These calculated values have been blurred a little, so none is exact

Q: What does approximate HSE06 give for substitutional Sr on the Hf site as a nearest neighbour of the Ta_Hf substitutional defect in polar orthorhombic HfO2 (remark: the host may rearrange around Sr_Hf–Ta_Hf(+1))?
A: The +1/-1 ionization level above the VBM is 1.07 eV.

Q: What does approximate HSE06 give for oxygen on the nitrogen site beside oxygen on the nitrogen site in bulk hexagonal BN?
A: The transition level above valence band (+2/+1) is 3.41 eV.

Task: estimate the approximate HSE06 result for a complex of Nb at a site normally held by Zr and a single N atom replacing O at nearest-neighbour separation in monoclinic ZrO2 (remark: N_O–Nb_Zr(+5) may not be converged).
Answer: ε(+5/+3) referenced to the valence band edge 0.89 eV

Q: What does approximate HSE06 give for W on the Hf site next to an O interstitial in Hf0.5Zr0.5O2 in hafnia's polar orthorhombic form, with Hf and Zr in alternate (001) planes?
A: The thermodynamic -1/-2 level above the valence band is 3.98 eV.

Q: What does approximate HSE06 give for P in place of one N atom beside In substituting for Ga in wurtzite GaN?
A: The ε(+2/+1) referenced to the valence band edge is 0.01 eV.

Q: What does approximate HSE06 give for the H interstitial and C at a site normally held by O on neighbouring sites in monoclinic Ga2O3 (remark: C_O–H_i(+5) may not be converged; the host may rearrange around C_O–H_i(+5))?
A: The +5/+3 charge-state transition energy above the VBM is 1.62 eV.

Task: estimate the approximate HSE06 result for the Si monovacancy with the Si monovacancy as its nearest neighbour in 4H-SiC (remark: v_Si–v_Si(-1) can rearrange into a lower defect; v_Si–v_Si(-2) can rearrange into a lower defect; the host may rearrange around v_Si–v_Si(-1)).
Answer: -1/-2 level, VBM-referenced 2.42 eV